ML-DFT (r2SCAN) gives Mg$_2$Be$_4$Po$_9$Te$_8$Se$_{16}$ in P1 a vibrational Helmholtz energy A$_{vib}$ at 1000 K of -474 meV atom⁻¹.

ML-DFT (r2SCAN) predicts that K$_2$H$_9$C$_8$N$_3$ in P1 has a vibrational Helmholtz energy A$_{vib}$ at 1000 K of -10 meV atom⁻¹.

ML-DFT (r2SCAN) gives CaB$_5$O$_7$F$_3$ in Cmc2$_1$ a vibrational Helmholtz energy A$_{vib}$ at 1000 K of -87 meV atom⁻¹.

ML-r2SCAN+U predicts that holmium manganite (HoMnO$_3$) in Pnma has a vibrational Helmholtz energy A$_{vib}$ at 1000 K of -226 meV atom⁻¹.

ML-DFT (r2SCAN) gives Cs$_5$In$_5$Si$_3$Ge$_2$O$_{20}$ in C2 a vibrational Helmholtz energy A$_{vib}$ at 1000 K of -270 meV atom⁻¹.

ML-DFT (r2SCAN) predicts that Al4MgS7 in Pmn21 has a vibrational Helmholtz energy A$_{vib}$ at 1000 K of -283 meV atom⁻¹.

ML-DFT (r2SCAN) predicts that Y$_6$Ni$_6$P$_{17}$ in I$\bar{4}$3m has a vibrational Helmholtz energy A$_{vib}$ at 1000 K of -291 meV atom⁻¹.

ML-DFT (r2SCAN) gives Lu3GeO3 in C2/m a vibrational Helmholtz energy A$_{vib}$ at 1000 K of -324 meV atom⁻¹.